A fitted model's guesses for possibly hypothetical materials

We ran ML-HSE06 with spin–orbit coupling on In0.4375Ga0.5625Sb0.5625P0.4375/AlAs0.3125P0.6875 on Ge(110) (remark: this method failed a lab check) and found that its E_v(In₀.₄₃₇₅Ga₀.₅₆₂₅Sb₀.₅₆₂₅P₀.₄₃₇₅) - E_v(AlAs₀.₃₁₂₅P₀.₆₈₇₅) is 1.48 eV.

When Si0.03125Ge0.96875/InAs0.75Sb0.25 on GaSb(110) is calculated with ML-HSE06 with spin–orbit coupling (remark: this method failed a lab check), the E_v(Si₀.₀₃₁₂₅Ge₀.₉₆₈₇₅) - E_v(InAs₀.₇₅Sb₀.₂₅) is 0.39 eV.

When the junction between InₓGa₁₋ₓP (x = 0.5) and Si₁₋ₓGeₓ (x = 0.3125), strained to Ge (110) is calculated with ML-HSE06 with spin–orbit coupling (remark: this method failed a lab check), the E_v(In₀.₅Ga₀.₅P) - E_v(Si₀.₆₈₇₅Ge₀.₃₁₂₅) is -0.53 eV.

We ran ML-HSE06 with spin–orbit coupling on the junction between AlAs₁₋ₓPₓ (x = 0.125) and Zn₀.₄₃₇₅Cd₀.₅Mg₀.₀₆₂₅Se, strained to Zn₀.₆₂₅Cd₀.₃₇₅Se (001) (remark: this method failed a lab check) and found that its E_v(AlAs₀.₈₇₅P₀.₁₂₅) - E_v(Zn₀.₄₃₇₅Cd₀.₅Mg₀.₀₆₂₅Se) is 0.50 eV.